Output of a DFT surrogate (not simulated directly).

crystal & symmetry & case & functional & remark & result \\
\hline
Ra4PtSe5 & I4/m & - & ML-HSE06 & - & estimated bandgap energy 1.58 eV \\
Cu1 Mg1 Sr1 & C2/m & - & ML-r2SCAN & - & plasma frequency ω_p 4.15 eV \\
Ca1 Hf1 N2 (10-14) & R-3m & - & an ML model of the study of adsorption in HSE06 (starting from r2SCAN's structures) & - & hydrogen adsorption energy calculated with the HSE06 hybrid functional 0.00 eV \\
Zr6Co2Al & Immm & - & ML-HSE06 & - & estimated bandgap energy 0.00 eV \\
F1 Fe1 O3 Sn1 & Amm2 & - & ML-r2SCAN+U+rVV10 & - & formation enthalpy -2.01 eV/atom \\
Nb4 O5 (2 0 1) & P4₂/nmc & - & ML-r2SCAN & - & energy of fluorine adsorption with the regularized-restored SCAN (r²SCAN) functional -2.32 eV \\
C18H14ClN3O3 & P-1 & interstitial O & ML-r2SCAN with HSE06 band edges & further charges may be stable & (+/0) thermodynamic transition level above the valence band edge 0.40 eV \\
Mo3 S31 W13 & R3m & - & ML-HSE06 & - & estimated bandgap energy 1.31 eV \\
Cu4 Ir5 Zr5 & Pmmm & - & ML-r2SCAN & - & plasma frequency ω_p 3.70 eV \\
non-crystalline Se₈₈Ga₁₂ & - & - & ML-r2SCAN+D3 & a learned potential made the glass & ΔE_f -0.09 eV/atom \\
Ca2 Mg1 O1 Sb2 Sr1 & I4mm & - & ML-r2SCAN and r2SCAN+rVV10 & - & total (electronic + ionic) dielectric constant 17.5 \\
Y3Si5 on ZnO(10-10) & - & - & ML-r2SCAN & - & interfacial energy -2.96 J m⁻² \\